Estimates for ideal, clean interfaces

Compound, Functional, Remark, Work of separation [J m⁻²]
cubic LaPd₃ (100)/tetragonal Hf₃Te₂ (001) interface, ML-predicted r2SCAN+rVV10, -, 1.37
cubic tantalum carbide (100)/cubic scandium nitride (100) interface, ML-predicted r2SCAN+rVV10, this method failed a lab check: work of separation, 3.55
cubic platinum (111)/cubic beryllium selenide (110) interface, ML-predicted r2SCAN+rVV10, this method failed a lab check: work of separation, 1.57
monoclinic Co₂Al₉ (001)/hexagonal hafnium (10-11) interface, ML-predicted r2SCAN+rVV10, -, 3.82
cubic PrHg (110)/cubic lanthanum aluminate (110) interface, ML-predicted r2SCAN+rVV10, this method failed a lab check: work of separation, 1.75
cubic lead titanate (100)/tetragonal Sr₃Ti₂O₇ (001) interface, ML-predicted r2SCAN+rVV10, -, 2.81
cubic bismuth iridate (100)/tetragonal Rb₂CaH₄ (001) interface, ML-predicted r2SCAN+rVV10, this method failed a lab check: work of separation, 0.67
C2/m CoGe(110) on P21/m Pt6Si5(001), ML-predicted r2SCAN+rVV10, -, 3.54